UBr3·6H2O (P2/c) by ML-r2SCAN+rVV10 => rigidity modulus 8.2 GPa
CaZrPb2 (#166) by ML-r2SCAN meta-GGA => rigidity modulus 25.0 GPa
LiCd2InSe4 (#8) by ML-r2SCAN+rVV10 => rigidity modulus 13.7 GPa
Ir2ReIn (#225) by ML-r2SCAN meta-GGA => rigidity modulus 56 GPa